Surrogate-model predictions

Within ML-estimated HSE06, substitutional O on the Si site adjacent to one Al atom in place of a host Si atom in α-quartz SiO2 (P3221) is found to have a binding energy of the neutral pair of 2.5 eV.

Within ML-estimated HSE06, the first-neighbour pair formed by a single P atom replacing O and Mg occupying one Zr site in Hf0.5Zr0.5O2 in hafnia's polar orthorhombic form, with Hf and Zr in alternate (001) planes is found to have a binding energy for all-neutral constituents of 4.56 eV.

Within ML-predicted HSE, Be on In's site next to interstitial vanadium (V, which isn't a vacancy) in zinc-blende InP (F-43m) is found to have a binding energy (positive if they attract) (between neutral defects) of 2.02 eV.

Within ML-HSE06, a complex of the O vacancy and a single Ga atom replacing In at nearest-neighbour separation in bixbyite In2O3 is found to have a binding energy (positive if they attract) (between neutral defects) of 0.41 eV.

The 1NN complex of Re at a site normally held by Hf with one O atom in an interstitial position in monoclinic HfO2 (P21/c) was studied in ML-estimated HSE06 (remark: shallow levels aren't counted), where its transition level below conduction band (-1/-2) equals 1.59 eV.

Within ML-estimated HSE06, a complex of Ca replacing a Mo atom and Y on the Mo site in 2H-MoS2 (P63/mmc) is found to have a neutral binding energy of 1.14 eV.

Within ML-predicted HSE06, a single Li atom replacing Ga next to one Nb atom in place of a host Ga atom in wurtzite GaN (remark: shallow levels aren't counted) is found to have an energy of the +1/0 transition above the valence band top of 0.36 eV.

A single Zn atom replacing Ga paired with La on the Ga sublattice at nearest-neighbour distance in CuAu-type InGaAs2 (an ordered alloy) was studied in estimated HSE06, where its binding energy evaluated at the valence band's top equals 0.11 eV.

Within ML-estimated r2SCAN, the interstitial Mn atom in the +3 charge state in TiO2 (rutile) is found to have a migration barrier of 0.88 eV.

A gallium atom occupying a silicon site paired with substitutional tin on the silicon sublattice in SiGe, ordered as zinc blende (the real alloy is random) was studied in surrogate HSE06, where its binding energy associated with Ga_Si(-1) + Sn_Si(0) → Ga_Si–Sn_Si(-1) equals -0.02 eV.

The P_Zn-K_i pair in ZnTe (F-43m) was studied in ML-estimated HSE06, where its binding energy (positive if they attract) (P_Zn(+1) + K_i(+1) → P_Zn–K_i(+2)) equals -0.09 eV.

A complex of a tantalum atom occupying a silicon site and interstitial chlorine in sinoite (Si2N2O) was studied in ML-HSE06, where its binding energy for Ta_Si(-1) + Cl_i(-1) → Ta_Si–Cl_i(-2) equals 0.7 eV.